Surrogate-model predictions

## monoclinic hafnium oxide [P2_1/c], S(O)–Li(Hf)
ML-hybrid DFT (HSE06) results
binding energy (positive if they attract) (Li_Hf(-3) + S_O(0) → Li_Hf–S_O(-3)): 1.13 eV

## alpha-alumina, Sr(Al)–N(O)
ML-predicted hybrid DFT (HSE06) results
remark: shallow levels aren't counted
transition level above valence band (-1/-2): 4.21 eV

## monoclinic ZrO2 [P21/c], Li on Zr's site next to N on O's site
estimated hybrid DFT (HSE06) results
remark: shallow levels aren't counted
transition level above valence band (-2/-4): 2.88 eV

## SiC [P63mc], Bi migration by the vacancy mechanism, 4H, on Si's site, paired with a vacancy of Si, charge +3
ML-estimated DFT (r2SCAN) results
migration barrier: 6.24 eV

## ordered Hf0.5Zr0.5O2 [Pc], V(Hf)–Hf(O), an ordered alloy
surrogate hybrid DFT (HSE06) results
binding energy (positive if they attract) (Hf_O(+6) + v_Hf(-2) → Hf_O–v_Hf(+4)): 6.86 eV

## wurtzite GaN [P63mc], P on N's site next to interstitial C
ML-estimated hybrid DFT (HSE06) results
binding energy (positive if they attract) (Fermi level at the valence band's top): 1.08 eV

## zinc-blende GaAs [F-43m], Ni on Ga's site next to Sb on Ga's site
ML-hybrid DFT (HSE06) results
binding energy (positive if they attract) (Ni_Ga(-1) + Sb_Ga(+2) → Ni_Ga–Sb_Ga(+1)): 0.48 eV

## 2H-aluminum nitride, Si(Al)–Mn(Al)
estimated hybrid DFT (HSE06) results
binding energy (positive if they attract) (Mn_Al(+2) + Si_Al(+1) → Mn_Al–Si_Al(+3)): -1.09 eV